Estimates, from a fitted model

For each compound: ML-estimated band gap [electron volts]; ML-estimated energy of formation [eV/atom]; ML-estimated incompressibility [gigapascals]; ML-estimated Debye temperature [K]; ML-estimated thermal conductivity [W/(m K)]
Sr$_{1.5}$Ca$_{0.5}$CoB$_2$O$_6$: 3.49 -2.8 100 477 2.43
Cu1.755Tl0.195ZnSn0.37Si0.64S4: 2.10 -0.66 77 315 1.29
ZnSc$_2$S$_{1.61}$Se$_{2.39}$: 1.60 -1.7 74 294 2.65
Cu1 Hf1 K1 Se3: 1.11 -1.3 38 195 0.94
InHg$_4$As$_{2.7}$Br$_{3.3}$: 1.73 -0.42 26 132 0.472
Al1 K3 Sb2: 1.21 -0.54 18 173 1.12
Te$_{0.24}$MoSe$_{1.76}$: 1.44 -0.71 49 251 14.8
Cs$_{0.05}$Rb$_{0.95}$Te: 1.49 -1.0 15 138 0.68
Ag1 In2 Sb1 Se2: 0.65 -0.36 46 181 1.11
Ga$_{1.7}$Tl$_{0.57}$O$_{2.43}$: 3.16 -1.9 100 321 3.79
InHg$_4$As$_{4.7}$Br$_{1.3}$: 1.19 -0.19 36 153 0.68
Sr3Ga2P4: 1.61 -1.0 53 309 2.23
Rb1 S4 Si1 Tb1: 3.57 -1.7 28 228 1.16
Zn$_{0.08}$Cd$_{0.92}$Ga$_2$S$_4$ (I$\bar{4}$, tetragonal): 3.45 -0.9 48 287 2.64
As1 Cl1 Hg3 Se4: 2.15 -0.32 29 144 0.369
Cd$_2$NCl$_{0.1}$H$_{0.9}$: 1.56 0.07 65 233 2.76